About these data: all values are estimated by a machine-learned model of the named method and are neither calculated nor measured. Some random noise has been added.

Note on the Ba_Si-Scᵢ associate in zincblende Si₀.₅Ge₀.₅ (modeled as an ordered alloy): binding energy for neutral pair from neutral constituents (energy cost of separating the pair) with ML-predicted HSE06 is 3.0 eV.
With exchange and correlation described by ML-predicted HSE06, the association energy for neutral pair from neutral constituents (energy cost of separating the pair) for F_Ge–F_i in diamond-cubic Ge (Fd-3m) is 1.3 eV.
Q: What is the ML-predicted HSE06 complex binding energy (neutral pair from neutral constituents, energy cost of separating the pair) for the complex formed by fluorine replacing germanium and indium replacing germanium in zinc blende Si0.5Ge0.5 (an ordered alloy)? A: about 1.24 eV.
Evaluating the complex binding energy for neutral defects (positive means attraction) for interstitial B next to interstitial Co in diamond-cubic Ge (Fd-3m) with ML-predicted HSE06 gives 2.1 eV.
Modelling diamond-cubic Ge (Fd-3m) containing an extra Fe atom between lattice sites attached to a vacancy whose nearest neighbours include two C (remark: all defects neutral) with ML-predicted HSE06, one finds that the incremental interstitial binding energy is 4.1 eV.
Within the ML-predicted HSE06 approximation, the pair binding energy (isolated defects minus complex) for neutral pair from neutral constituents for the H_{i}-Na_{i} associate in zinc-blende Si0.5Ge0.5 (F-43m, an ordered alloy) takes the value about 1.5 eV.
